Machine-learning estimates, not calculations

ML-HSE06 gives a complex of an I-for-O substitution and a Be-for-Hf substitution in baddeleyite-type hafnium(IV) oxide a complex binding energy (positive if bound) for neutral pair from neutral constituents of 6.82 eV.
surrogate HSE06 gives a complex of a Cl-for-O substitution and an As-for-O substitution in magnesium monoxide a complex binding energy (positive if bound) for (As_O–Cl_O)⁰ from As_O⁻¹ + Cl_O⁺¹ of 0.59 eV.